# Properties predicted by machine learning for known or invented materials (not first-principles results)

At the ML-r²SCAN level, Ni3Ca on amorphous HfO2 (remark: a learned potential made the glass) shows an unrelaxed Wad of 2.57 J m⁻².
According to ML-r2SCAN+rVV10, NdS(100) [Fm3̄m] with a MgO(100) [Fm3̄m] overlayer (remark: this method failed a lab check) has a work of separation W_sep of 0.62 J m⁻².
According to ML-r²SCAN, Te and Cs on each other's sites in Cs2Te2 [P63/mmc] (charge: 0) has a swap energy ΔE_swap for two nearby atoms of 3.06 eV.
According to an ML model of a dielectric-dependent hybrid with spin–orbit coupling, SrSnO3/LaScO3 on BaSn0.5Ge0.5O3(001) (remark: this method failed a lab check) has a barrier height for holes going from SrSnO₃ to LaScO₃ of -0.68 eV.
According to ML-r2SCAN+rVV10 with HSE06 band edges, ZrO₂(001) [P4₂/nmc] deposited on Cu₂ZnGeSe₄(001) [I4̄2m] has a barrier height for holes going from ZrO₂ to Cu₂ZnGeSe₄ of -4.08 eV.
At the ML-r2SCAN+rVV10 level, Be(0001) on an IrO₂(101) substrate (remark: this method failed a lab check) shows a work of separation W_sep of 4.01 J m⁻².
According to ML-r²SCAN, AgBaF₃ [Pnma, No. 62] has a heat of formation of -2.92 eV atom⁻¹.
According to ML-r²SCAN, Mg₂PbGeP₄ [R3c, No. 161] (at 300 K) has a lattice thermal conductivity κl in the absence of isotopic disorder of 9.1 W/m-K.
According to ML-r²SCAN, Lu2PdZn4 [P4/nmm] has an estimated band-gap energy of 0.00 eV.
At the ML-r²SCAN level, glassy Au₈₁Zr₁₀P₉ (remark: a learned potential made the glass) shows an energy of formation of -0.23 eV atom⁻¹.
According to ML-GGA-PBEsol, Ti₄B₂N [R3̄m, No. 166] has a shear modulus μ of 106 GPa.
At the ML-r2SCAN+rVV10 level, CsRbLi2Se2 [P21/m] shows an average electron effective mass of 0.32 m0.
At the ML-r2SCAN+rVV10 level, Ba₂ZnAs₂(010) [Ibam] with a Co₂MnSi(111) [Fm3̄m] overlayer (remark: this method failed a lab check) shows a work of separation W_sep of 1.56 J m⁻².
According to ML-r²SCAN, TiCu2Al on InAlP2(001) has an interfacial energy γ of 0.58 J m⁻².
According to ML-r2SCAN+rVV10, HgBe₇Te₈ [C2, No. 5] has an average electron effective mass of 0.46 m0.
According to ML-r²SCAN, Hf₂B [Pbcn, No. 60] has an estimated band-gap energy of 0.00 eV.
According to ML-r2SCAN+rVV10, SnO₂-GeO₂-ZnO-In₂O₃ glass (26 mol% GeO₂, 13.5 mol% ZnO and 4.2 mol% In₂O₃, balance SnO₂) (remark: a learned potential made the glass) has an energy of formation of -1.72 eV atom⁻¹.
At the ML-r2SCAN+rVV10 level, Ca(100) [Fm3̄m] with a Rh(111) [Fm3̄m] overlayer (remark: this method failed a lab check) shows a work of separation W_sep of 2.88 J m⁻².
At the ML-r²SCAN level, Ti₅Be₂B₈ [Amm2, No. 38] shows an intrinsic resistivity at 300 K of 10.3 μΩ cm.
According to ML-r2SCAN+rVV10 with HSE06 band edges, CaO(100) [Fm3̄m] deposited on MnF₂(110) [P4₂/mnm] has a barrier height for holes going from CaO to MnF₂ of 0.71 eV.
At the ML-HSE06 with spin–orbit coupling level, the MgSe₀.₁₈₇₅S₀.₈₁₂₅/AlP₀.₁₈₇₅As₀.₈₁₂₅ interface, strained to GaAs (001) (remark: this method failed a lab check) shows a barrier height for holes going from MgS₀.₈₁₂₅Se₀.₁₈₇₅ to AlAs₀.₈₁₂₅P₀.₁₈₇₅ of -1.87 eV.
According to ML-r2SCAN+rVV10 with HSE06 band edges, ZrAl₃(001) [I4/mmm] on top of AlSb(100) [F4̄3m] (remark: this method failed a lab check) has an n-type SBH of 1.16 eV.
According to ML-r2SCAN+rVV10 with HSE06 band edges, BaO(100) [Fm3̄m] deposited on SrZrO₃(001) [Pnma] has a barrier height for holes going from BaO to SrZrO₃ of 1.16 eV.
According to ML-r²SCAN, BaTeO₃ [P2₁/c, No. 14] (at 300 K) has a lattice thermal conductivity κl in the absence of isotopic disorder of 1.13 W/m-K.
According to ML-r2SCAN+rVV10 with HSE06 band edges, Pnma Pt2Ge3(100) on Pm-3m TlBr(110) (remark: this method failed a lab check) has an n-type SBH of 0.34 eV.
At the ML-r2SCAN+rVV10 level, RuPt₂ [P6₃/mmc, No. 194] shows a heat of formation of 0.03 eV atom⁻¹.
According to ML-r²SCAN, Rb₄AgF₅ [Immm, No. 71] (at 300 K) has a lattice thermal conductivity κl in the absence of isotopic disorder of 1.06 W/m-K.
At the ML-r2SCAN with HSE06's shift level, SiO₂-doped Y₂O₃ glass (23 mol% SiO₂) (remark: a learned potential made the glass; this method failed a lab check) shows an estimated optical band gap Eg from the Tauc plot of 5.43 eV.
According to ML-r²SCAN, Ca2Ag4ZnLa3 [P-4m2] has a heat of formation of -0.23 eV atom⁻¹.
According to ML-r2SCAN+rVV10 with HSE06 band edges, a copper antisite on the gallium site in Cu₂GaAlSe₄ [I4̄, No. 82] (remark: further charges may be stable) has an E(0/-1) - E_VBM of 0.57 eV.
According to ML-r2SCAN+rVV10, Hg₂Ga₃P₃S₂ [C2, No. 5] has a heat of formation of -0.41 eV atom⁻¹.
At the ML-r²SCAN level, IrGa₄Ge [I4₁/amd, No. 141] shows an estimated band-gap energy of 0.00 eV.